# Values estimated by a neural network for possibly hypothetical materials

Formula & Space group & System & Method & Remark & Result \\
\hline
Zn3W on amorphous SiO2 & - & - & ML-r²SCAN & a learned potential made the glass & unrelaxed work of separation 0.2 J/m² \\
CsGa2As2 & I4/mmm & (103) surface & ML-r2SCAN+rVV10 & - & surface energy 0.3 J/m² \\
Pt3Si(110) (C2/m)/AgYTe2(001) (P-42_1m) contact & - & - & ML-r2SCAN+rVV10 with HSE06 band edges & this method failed a lab check & electron barrier 0.7 eV \\
Au2Cu3Te10 & C2/m & - & ML-HSE06 & - & predicted band gap 0.0 eV \\
BaTiS3 & P21/c & - & ML-r²SCAN & - & electronic permittivity 8.0 \\
Ni4Pt9W8Au3 & Pm & - & ML-r²SCAN & - & energy of formation -0.2 eV per atom \\
AlCe2Pt6 & I-43m & - & ML-r²SCAN & - & bulk modulus 161 GPa \\
AgInS4Ti & Imma & - & ML-r²SCAN & - & static permittivity 50 \\
AuSn(0001) (P6_3/mmc)/PbSe(110) (Fm-3m) contact & - & - & ML-r2SCAN+rVV10 with HSE06 band edges & this method failed a lab check & electron barrier -0.2 eV \\
CoMg5Pt2 & Pbam & - & ML-r²SCAN & - & energy of formation -0.5 eV per atom \\
BiEu2Na3Sb2Yb & P4_3 & - & ML-r2SCAN+rVV10 & - & hole mass 25 m_e \\
GeHf & Cmcm & one germanium and one hafnium atom with their lattice sites swapped, charge: 0 & ML-r²SCAN & - & energy to exchange two nearby atoms 4.8 eV \\
MgSbO3 & R3 & - & ML-r2SCAN+rVV10 & - & mean electron mass 1.0 electron masses \\
Zn2Cu6Ge & Fm-3m & Cu and Ge on each other's sites, charge: 0 & ML-r²SCAN & - & energy to exchange two nearby atoms 0.2 eV \\
In2Ni4TaV2Zn3 & P4/mmm & - & ML-r²SCAN & - & energy of formation -0.1 eV per atom \\
Mo(110)/Bi2O3(−101) stack & - & - & ML-r2SCAN+rVV10 with HSE06 band edges & - & electron barrier 1.2 eV \\
GeIr4S3 & I4/mmm & - & ML-r²SCAN & - & bulk modulus 190 GPa \\
silica & P4_2/mnm & (100) surface plane & ML-r²SCAN & - & ionization potential 8.7 eV \\
Cd2HgMg4S8Zn & P2_1/m & carriers: both & ML-HSE06 with spin-orbit coupling where it matters, over all directions & - & mean electron mass 0.3 electron masses \\
B2CaO6Ti & R-3 & - & an ML model of an optimally tuned hybrid with spin-orbit coupling & - & predicted band gap 5.8 eV \\
Pd3Tl on amorphous ZrO2 & - & - & ML-r²SCAN & a learned potential made the glass & unrelaxed work of separation 0.7 J/m² \\
Ca3MgO4 & P4/mmm & - & ML-r²SCAN & - & hole mass 1.5 m_e \\
In2O3(110) (Ia-3)/TiB(210) (Pnma) junction & - & - & ML-r2SCAN+rVV10 & this method failed a lab check & work of separation 3.3 J/m² \\
SeTeZn2 & R3m & interstitial gold, defect formation energy minimized over growth conditions & ML-r2SCAN+rVV10 with HSE06 band edges & further charges may be stable & formation energy with Fermi level in mid gap 1.6 eV \\